ScPdSb(110) [F$\bar{4}$3m]/GeSe(001) [Pnma] heterostructure by ML-r2SCAN+rVV10 with HSE06 band edges → valence band discontinuity ΔE$_v$ (positive if higher in the film) 0.65 eV
CaCd$_2$Sb$_2$(0001) [P$\bar{3}$m1]/InP(100) [F$\bar{4}$3m] heterostructure by ML-r2SCAN+rVV10 with HSE06 band edges → valence band discontinuity ΔE$_v$ (positive if higher in the film) 0.79 eV